A fitted model's guesses for materials that may not exist (not calculations).

ML-r2SCAN+rVV10 shifted to the HSE06 gap run on Ca3BiI3 [P63/mmc] finished: double refraction for 589 nm light = 0.145
ML-r2SCAN+rVV10 shifted to the HSE06 gap run on La₆H₄CaAs₂O₅ [#2] finished: double refraction for 589 nm light = 0.39
ML-r2SCAN+rVV10 shifted to the HSE06 gap run on BeSc6Br10 [P-1] finished: double refraction for 589 nm light = 0.58
ML-r2SCAN+rVV10 shifted to the HSE06 gap run on Rb2O2 [Immm] finished: double refraction for 589 nm light = 0.085
ML-r2SCAN shifted to the HSE06 gap run on Rb₂PbZr₃O₈ [#160] finished: double refraction for 589 nm light = 0.064
ML-r2SCAN+rVV10 shifted to the HSE06 gap run on VI2 [P21/m] finished: double refraction for 589 nm light = 0.109
ML-r2SCAN shifted to the HSE06 gap + spin-orbit coupling run on BaRa2Ge2O7 [R32] finished: double refraction for 589 nm light = 0.032
ML-r2SCAN+rVV10 shifted to the HSE06 gap run on La₂MgSiTe₅Se [#15] finished: double refraction for 589 nm light = 0.181
ML-r2SCAN shifted to the HSE06 gap run on Rb3Cd2SnF9 [P-3m1] finished: double refraction for 589 nm light = 0.0044
ML-r2SCAN shifted to the HSE06 gap + spin-orbit coupling run on Sr2Ca3Cl10 [Pbca] finished: double refraction for 589 nm light = 0.0062
ML-r2SCAN+U shifted to the HSE06 gap run on RbMnCr₂O₈ [#2] finished: double refraction for 589 nm light = 0.145
ML-r2SCAN+U+rVV10 shifted to the HSE06 gap run on ordered VBr₀.₅Cl₁.₅ [#12] finished: double refraction for 589 nm light = 0.073
ML-r2SCAN+rVV10 shifted to the HSE06 gap run on CaRuBr₆ [#12] finished: double refraction for 589 nm light = 0.47
ML-r2SCAN+rVV10 shifted to the HSE06 gap run on Fr₃Rb₃Mg₂Sb₃Br₂Cl₁₇ [#1] finished: double refraction for 589 nm light = 0.065
ML-r2SCAN shifted to the HSE06 gap run on Sr₂Sc₂TaWO₁₂ [#5] finished: double refraction for 589 nm light = 0.45
ML-r2SCAN+rVV10 shifted to the HSE06 gap run on Cs₃Bi₂ScSe₆ [#2] finished: double refraction for 589 nm light = 0.41